Surrogate-model predictions

surrogate HSE predicts that P substituting for O complexed with Lu substituting for Hf in monoclinic HfO2 in P2_1/c has a pair binding energy (> 0 is attractive) for (Lu_{Hf}-P_{O})^4+ from Lu_{Hf}^1- + P_{O}^5+ of 1.49 eV. ML-HSE predicts that N substituting for O complexed with B substituting for Al in α-Al2O3 has a pair binding energy (> 0 is attractive) for neutral defects of 0.65 eV. ML-predicted HSE gives Au substituting for Si complexed with Au substituting for Si in zinc-blende SiGe (ordered mixed crystal) a pair binding energy (> 0 is attractive) for n-type limit, E_F = E_c of -0.35 eV. ML-predicted HSE gives As on S's site next to interstitial F in 2H-WS2 in P63/mmc a pair binding energy (> 0 is attractive) for neutral defects of 0.25 eV. ML-HSE gives Y substituting for Ga complexed with P substituting for Ga in GaN a pair binding energy (> 0 is attractive) for (P_{Ga}-Y_{Ga})^2+ from P_{Ga}^2+ + Y_{Ga}^0 of 0.29 eV. ML-estimated HSE gives the Li interstitial complexed with an O monovacancy in α-quartz SiO2 a pair binding energy (> 0 is attractive) for (V_{O}-Li_{i})^1+ from V_{O}^0 + Li_{i}^1+ of -0.11 eV. ML-HSE predicts that Re substituting for Mo complexed with B substituting for Mo in 2H-MoS2 has a pair binding energy (> 0 is attractive) for (B_{Mo}-Re_{Mo})^0 from B_{Mo}^1- + Re_{Mo}^1+ of 0.42 eV. estimated HSE predicts that Si substituting for Sb complexed with As substituting for Sb in GaSb has a pair binding energy (> 0 is attractive) for (As_{Sb}-Si_{Sb})^1- from As_{Sb}^0 + Si_{Sb}^1- of -0.02 eV. ML-estimated HSE gives Re substituting for Al complexed with La substituting for Al in AlN a pair binding energy (> 0 is attractive) for neutral defects of 0.35 eV. surrogate HSE predicts that the Li interstitial complexed with Zr substituting for Ga in monoclinic Ga2O3 has a pair binding energy (> 0 is attractive) for neutral defects of -0.39 eV. estimated HSE gives Sb on C's site next to interstitial F in 4H-SiC in P63mc a pair binding energy (> 0 is attractive) for (Sb_{C}-F_{i})^2+ from Sb_{C}^1+ + F_{i}^1+ of 0.15 eV. ML-predicted HSE gives K substituting for Ga complexed with Ca substituting for Ga in GaAs a pair binding energy (> 0 is attractive) for (Ca_{Ga}-K_{Ga})^1- from Ca_{Ga}^1- + K_{Ga}^0 of 0.27 eV. estimated HSE predicts that the O interstitial complexed with the Cr interstitial in Si has a pair binding energy (> 0 is attractive) for (Cr_{i}-O_{i})^1+ from Cr_{i}^1+ + O_{i}^0 of 0.53 eV. estimated HSE gives an O monovacancy complexed with Nb substituting for Cu in Cu2O in Pn-3m a pair binding energy (> 0 is attractive) for (Nb_{Cu}-V_{O})^2+ from Nb_{Cu}^2+ + V_{O}^0 of 0.08 eV. ML-predicted HSE gives the Ni interstitial complexed with B substituting for Si in Si2N2O in Cmc2_1 a pair binding energy (> 0 is attractive) for (B_{Si}-Ni_{i})^1+ from B_{Si}^0 + Ni_{i}^1+ of 1.69 eV. ML-estimated HSE predicts that Nb substituting for In complexed with F substituting for P in InP has a pair binding energy (> 0 is attractive) for E_F = E_v + E_g/2 of 0.38 eV.